These calculated values have been blurred a little, so none is exact

compound; system; functional; remark; result
bixbyite indium sesquioxide; C–Zr complex (C_O–Zr_In); approximate DFT-HSE06; "C_O–Zr_In(+7) may not be converged; the host may rearrange around C_O–Zr_In(+5); C_O–Zr_In(+5) may not be converged"; transition level above valence band (+7/+5) 1.01 eV
A-type lanthanum(III) oxide; Si–Zr complex (Si_La–Zr_La); approximate DFT-HSE06; "the host may rearrange around Si_La–Zr_La(0); the host may rearrange around Si_La–Zr_La(-2)"; transition level above valence band (0/-2) 4.25 eV